Machine-learning estimates, not calculations

compound & space group & system & functional & remark & +5/+3 thermodynamic level (from VBM) [eV] \\
\hline
HfO2 & Pca21 & P_Hf-Se_O complex & ML-predicted HSE06 & shallow levels aren't counted & 1.07 \\